Estimates for ideal, clean interfaces

Within ML-predicted r²SCAN+rVV10, NbSb2(10-1) on NbAs(001) is found to have a work of separation W_sep of 2.6 J m-2.